Q: What does an ML model of the study of adsorption in HSE06+D4 (starting from r2SCAN's structures) give for the (210) Al₄Si₃ surface (P-4m2)?
A: The energy of adsorption of OH from the D4-corrected HSE06 hybrid functional is -1.55 eV.

Q: What does an ML model of the study of adsorption in HSE06 (starting from r2SCAN's structures) give for the (100) ordered YMg₀.₂₅Zn₀.₇₅ surface (Pmmm)?
A: The HCOO adsorption energy (HSE06) is -3.77 eV.

Q: What does an ML model of the study of adsorption in HSE06+D4 (starting from r2SCAN's structures) give for the (210) Pr₂Fe₂O₃S₂ surface (I4/mmm)?
A: The energy change on hydrogen adsorption using the HSE06 hybrid functional with Grimme's D4 dispersion is -0.05 eV.

Task: estimate the ML-RPBE result for the (10-10) Sr₃Gd₄O₉ surface (R3).
Answer: RPBE adsorption energy of H 0.12 eV

Q: What does ML-RPBE give for the (131) Cs₃Y₃Se₄S₂O₁₈ surface (Cmmm)?
A: The RPBE adsorption energy of C is 4.59 eV.

Task: estimate the ML-RPBE result for the (130) CaFe₂O₄ surface (Cmcm).
Answer: RPBE adsorption energy of O 2.41 eV

Task: estimate the ML model of the study of adsorption in HSE06+D4 (starting from r2SCAN's structures) result for the (0001) PtI surface (R-3m).
Answer: energy change on hydrogen adsorption using the HSE06 hybrid functional with Grimme's D4 dispersion 0.52 eV

Q: What does an ML model of the study of adsorption in HSE06+D4 (starting from r2SCAN's structures) give for the (001) SiRuSb surface (I4/mmm)?
A: The energy change on hydrogen adsorption using the HSE06 hybrid functional with Grimme's D4 dispersion is -0.08 eV.

Task: estimate the ML-RPBE result for the (11-1) surface of Y6C2Se3S (C2/m).
Answer: RPBE adsorption energy of H -0.50 eV

Task: estimate the ML model of the study of adsorption in HSE06+D4 (starting from r2SCAN's structures) result for the (101) TiNiAs surface (Pnma).
Answer: energy change on nitrogen adsorption using the HSE06 hybrid functional with Grimme's D4 dispersion -1.96 eV

Task: estimate the ML-r²SCAN result for the (110) Co₂MnPb surface (Fm-3m).
Answer: ΔE_ads(CO) at the r²SCAN level -2.19 eV

Task: estimate the ML-r²SCAN result for the (110) YRh surface (Pm-3m).
Answer: energy of hydrogen adsorption with the regularized-restored SCAN (r²SCAN) functional -0.95 eV

Q: What does ML-RPBE give for the (0001) Ta₂Re surface (P-3m1)?
A: The RPBE adsorption energy of H is -0.75 eV.

Task: estimate the ML-RPBE result for the (111) surface of La3Rh7P2 (Cmmm).
Answer: RPBE adsorption energy of S -2.35 eV

Task: estimate the ML-r²SCAN result for the (001) surface of Ru5SnAl4 (P4/mmm).
Answer: energy of sulfur adsorption with the regularized-restored SCAN (r²SCAN) functional -2.14 eV

Task: estimate the ML model of the study of adsorption in HSE06+D4 (starting from r2SCAN+rVV10's structures) result for the (111) surface of RuTc3 (Pm-3m).
Answer: energy change on sulfur adsorption using the HSE06 hybrid functional with Grimme's D4 dispersion -2.84 eV

Q: What does an ML model of the study of adsorption in HSE06 (starting from r2SCAN's structures) give for the (012) Ta₆V₄Si₅N₅ surface (Pmma)?
A: The HSE06 adsorption energy of N is -1.62 eV.

Q: What does ML-RPBE give for the (001) NbVN₂ surface (Pnma)?
A: The OH adsorption energy (RPBE) is -0.95 eV.

Q: What does ML-r²SCAN give for the (100) Ti₅Ag₄ surface (P4₁2₁2)?
A: The energy of fluorine adsorption with the regularized-restored SCAN (r²SCAN) functional is -2.71 eV.

Task: estimate the ML model of the study of adsorption in HSE06 (starting from r2SCAN's structures) result for the (001) La₄N₂S₃ surface (C2/m).
Answer: HSE06 adsorption energy of H 0.17 eV

Q: What does ML-r²SCAN give for the (001) NbNiRuCu surface (Pmmm)?
A: The ΔE_ads(OH) at the r²SCAN level is -1.32 eV.

Task: estimate the ML-RPBE result for the (001) CeCo₂Ge₂ surface (I4/mmm).
Answer: RPBE adsorption energy of N -0.84 eV

Q: What does ML-RPBE give for the (103) BaPd₆Ag₆ surface (Immm)?
A: The OH adsorption energy (RPBE) is -0.01 eV.

Task: estimate the ML-RPBE result for the (103) MnFe₂Al₃ surface (P4/mmm).
Answer: COOH adsorption energy (RPBE) -0.91 eV

Q: What does ML-RPBE give for the (010) Sc₃Mn₉SbSe₈O₂ surface (Immm)?
A: The COOH adsorption energy (RPBE) is -0.48 eV.

Q: What does ML-r²SCAN give for the (021) ordered Ge₀.₇₅Si₀.₂₅ surface (Cmmm)?
A: The ΔE_ads(H₂O) at the r²SCAN level is -0.74 eV.

Task: estimate the ML-RPBE result for the (111) L12 VPd₃ surface.
Answer: RPBE adsorption energy of H -0.36 eV

Q: What does an ML model of the study of adsorption in HSE06 (starting from r2SCAN+rVV10's structures) give for the (100) SrCdSnSe₄ surface (Ama2)?
A: The HSE06 adsorption energy of O is 1.91 eV.

Task: estimate the ML-RPBE result for the (10-11) AcAl₉Co₉ surface (R-3m).
Answer: RPBE adsorption energy of H -0.60 eV

Task: estimate the ML-RPBE result for the (3-1-21) Li₇BiO₆ surface (R3).
Answer: RPBE adsorption energy of H -1.58 eV

Q: What does an ML model of the study of adsorption in HSE06+D4 (starting from r2SCAN's structures) give for the (10-17) LaNi₂Rh surface (R-3m)?
A: The energy change on oxygen adsorption using the HSE06 hybrid functional with Grimme's D4 dispersion is -1.71 eV.

Q: What does ML-RPBE give for the (001) LuInO₃ surface (Pnma)?
A: The RPBE adsorption energy of H is 0.13 eV.